# Machine-learning estimates for possibly hypothetical materials (not simulated directly)

Task: estimate the ML-r2SCAN meta-GGA result for Gd on H-terminated diamond(111).
Answer: interfacial energy -0.4 J m-2

Task: estimate the ML-r²SCANh result for Ca₂TlSbO₆ (space group P2₁/c, #14).
Answer: low-frequency dielectric constant 19

Q: What does ML-HSE06 + spin-orbit coupling give for the interface of HgCdTe (Hg fraction 0.6875) with CdSeTe (Te fraction 0.5) (substrate: CdTe(001)) (remark: this method failed a lab check)?
A: The valence band lineup (first layer measured from the second layer) is 0.5 eV.

Task: estimate the ML-r²SCAN with HSE06 band edges result for a TaPd₃/Si (001) Schottky junction (remark: this method failed a lab check).
Answer: electron injection barrier 0.6 eV

Q: What does an ML model of a learned potential give for a-Si₂₂.₉Ta₈.₉O₆₈.₂?
A: The density ρ is 3.5 g cm⁻³.

Task: estimate the ML-r2SCAN meta-GGA result for crystalline Ni₃Ir/amorphous HfO₂ (remark: a learned potential made the glass).
Answer: unrelaxed work of separation 1.6 J m-2

Task: estimate the ML-r²SCAN+rVV10 result for the Au (110)/1L-HfSe₂ junction.
Answer: unrelaxed work of separation W_sep 0.7 J m-2

Task: estimate the ML-r²SCAN+rVV10 with HSE06 band edges result for the orthorhombic perovskite-structured CaZrO₃ (001)–Ca (001) interface.
Answer: electron injection barrier 0.7 eV

Task: estimate the ML-r²SCAN+rVV10 with HSE06 band edges result for RuAl(110) on YVO4(100) (zircon structure).
Answer: electron injection barrier 0.4 eV

Q: What does ML-GGA-PBEsol give for Ta₃W₅ (space group P4/mmm, #123)?
A: The bulk resistivity at room temperature is 4.6 μΩ·cm.

Task: estimate the ML-r2SCAN meta-GGA result for a (10-11)-oriented surface of HfTa₃C₂ (space group P3m1, #156).
Answer: H₂O adsorption energy (r2SCAN) -1.4 eV

Q: What does ML-r2SCAN meta-GGA give for Ca4Zn3CdF16 (space group I4/mcm) (at 300 K)?
A: The lattice thermal conductivity κ_pure of isotopically pure material is 2.5 W/m-K.

Q: What does ML-HSE06 hybrid DFT give for EuFeS₂(SeS₃)₂ (space group Ama2, #40)?
A: The predicted E_g is 0.5 eV.

Q: What does ML-r2SCAN meta-GGA give for CaMg2 on Ga2AsP(110)?
A: The interfacial energy is -0.9 J m-2.

Q: What does ML-r²SCAN+D3 give for a-GaGeSbSe (atomic ratio Ga:Ge:Sb:Se = 4:10:10:76) (remark: a learned potential made the glass)?
A: The ΔE_f is -0.1 eV per atom.

Q: What does ML-r2SCAN meta-GGA give for Ho₃ScNi₃B₂₀ (space group P6mm, #183) (remark: 4f levels left out)?
A: The predicted E_g is 0.0 eV.

Task: estimate the ML-r²SCAN+rVV10 with HSE06 band edges result for rhombohedral RbLuSe₂ (10-11) covered by cubic BaTe (100).
Answer: valence band lineup (film measured from the substrate) 0.7 eV

Q: What does ML-r²SCAN+rVV10 give for a (01-12)-oriented surface of Cs₄CaF₆ (space group R-3c, #167)?
A: The VBM depth below vacuum is 5.8 eV.

Task: estimate the ML-r2SCAN meta-GGA result for amorphous SiO2/HfO2 with an oxide layer of 75% Zr and 25% Gd (remark: a learned potential made the glass; this method failed a lab check; the HfO2 is largely crystalline).
Answer: ΔV_th -0.17 V

Task: estimate the ML-r²SCAN+rVV10 result for Ba₃Bi₂Se₆ (space group C2/m, #12).
Answer: hole effective mass 1.2 m0

Task: estimate the ML-r²SCAN+rVV10 with HSE06 band edges result for triclinic Ca₂V₂O₇ (001) covered by tetragonal Pb₂ZrTiO₆ (100) [perovskite (110)].
Answer: valence band lineup (film measured from the substrate) 1.6 eV

Q: What does an ML model of a dielectric-dependent hybrid + spin-orbit coupling give for the interface of BaZr₀.₅Ti₀.₅O₃ with PbSnO₃ (substrate: SrTiO₃(001)) (remark: this method failed a lab check)?
A: The conduction band lineup (second layer measured from the first layer) is -0.4 eV.

Task: estimate the ML-r2SCAN meta-GGA result for BaMn₂Ag₂O₁₀ (space group P1, #1).
Answer: hole effective mass 9 m0

Task: estimate the ML-r²SCAN+rVV10 result for fcc Ag (100) deposited on MAX-phase V₂GaC (0001) (remark: this method failed a lab check).
Answer: W_sep 3.3 J m-2

Task: estimate the ML-r2SCAN meta-GGA result for SrCo2Te12Ir4Rh2 (space group Pmma).
Answer: formation enthalpy -0.4 eV per atom

Q: What does ML-r2SCAN meta-GGA give for InAs₃S₄O₂ (space group P4₁, #76) (calculated at 300 K)?
A: The lattice thermal conductivity κ_pure of isotopically pure material is 1.0 W/m-K.

Q: What does ML-r²SCAN with HSE06 band edges give for a tin substitutional on antimony (Sn_Sb) in half-Heusler TaRuSb (remark: further charges may be stable)?
A: The E(+1/0) - E_VBM is 0.1 eV.

Q: What does ML-r2SCAN meta-GGA give for a neutral vacant gallium site (Va_Ga) in BaGaN (space group C2/m, #12) (Ga-rich)?
A: The defect formation energy is 1.3 eV.

Task: estimate the ML-r²SCAN on a learned potential's paths result for O migration by the vacancy mechanism in Rb2NaInO3 (space group Cmme) (charge: -2, path: the easiest).
Answer: E_m 0.6 eV

Q: What does ML-r²SCAN+rVV10 give for Pb4I3Br5 (space group P3m1)?
A: The hole effective mass is 1.7 m0.

Task: estimate the ML-r2SCAN meta-GGA result for a (100)-oriented surface of LaSbO₄ (space group P2₁/c, #14).
Answer: surface formation energy 0.9 J m-2

Task: estimate the ML-r²SCAN+rVV10 result for the CuAl2-structured Ta₂Si (101)–Ni (111) interface (remark: this method failed a lab check).
Answer: W_sep 4.7 J m-2